Machine-learning estimates, not calculations

- NiAs(10-10) (P6_3/mmc) on RuAl2(001) (Fddd): estimated r²SCAN+rVV10 (remark: this method failed a lab check: work of separation) ideal work of separation 2.05 J m-2
- CdS(111)B (F-43m) on Li2CeP2(0001) (P-3m1): estimated r²SCAN+rVV10 ideal work of separation 1.08 J m-2
- BaTiO3(110) (P4mm) on Na2S5(110) (Pnma): estimated r²SCAN+rVV10 ideal work of separation 0.54 J m-2
- IrSi(101) (Pnma) on Zr2InN(0001) (P6_3/mmc): estimated r²SCAN+rVV10 ideal work of separation 4.64 J m-2
- HfSi(001) (Pnma) on TiAl(110) (P4/mmm): estimated r²SCAN+rVV10 ideal work of separation 2.64 J m-2
- Nb3Au(110) (Pm-3n) on BiOF(001) (P4/nmm): estimated r²SCAN+rVV10 (remark: this method failed a lab check: work of separation) ideal work of separation 2.01 J m-2
- SmRh(100) (Pm-3m) on PrSF(001) (P4/nmm): estimated r²SCAN+rVV10 (remark: this method failed a lab check: work of separation) ideal work of separation 1.95 J m-2
- Li3N(10-10) (P6/mmm) on MoO3(100) (Pnma): estimated r²SCAN+rVV10 ideal work of separation 1.49 J m-2
- ZnGa2O4(100) (Fd-3m) on LiCoO2(10-14) (R-3m): estimated r²SCAN+rVV10 ideal work of separation 1.77 J m-2
- FeCo(110) (Pm-3m) on Hf5Ge3(10-10) (P6_3/mcm): estimated r²SCAN+rVV10 ideal work of separation 4.4 J m-2
- P63/mmc Pt2B(0001) on Pm-3n Nb3Sn(111): estimated r²SCAN+rVV10 ideal work of separation 3.91 J m-2
- Au(111) (Fm-3m) on CoGa(110) (Pm-3m): estimated r²SCAN+rVV10 ideal work of separation 2.46 J m-2
- PrMg(110) (Pm-3m) on LaMg3(110) (Fm-3m): estimated r²SCAN+rVV10 ideal work of separation 1.75 J m-2
- Mo2N(100) (anti-anatase structure)/Ga(010) interface: estimated r²SCAN+rVV10 (remark: this method has passed no lab check, and failed one on pairs that react) ideal work of separation 2.71 J m-2
- Nb3Sn(111) (Pm-3n) on MgCu2(111) (Fd-3m): estimated r²SCAN+rVV10 ideal work of separation 3.08 J m-2
- C-terminated Ti3AlC(111) (antiperovskite structure)/Au(001) interface: estimated r²SCAN+rVV10 (remark: this method has passed no lab check, and failed one on pairs that react) ideal work of separation 3.01 J m-2